Learned estimates of DFT results for materials that may not exist (not simulated directly)

When NiZnOF2 (space group Cc) is calculated with ML-r2SCAN, the total magnetic moment per atom is 0.000 Bohr magnetons per atom.